ML-r²SCAN predicts that IrFe3Ga3Cr16Al (space group #5) has a largest magnetic moment from the spin density integrated over an atomic sphere of 2.7 μ_B.

ML-r2SCAN+rVV10 gives hexagonal LaGa2(10-11) deposited on cubic Cu(111) a minimum interfacial distance of 2.3 angstrom.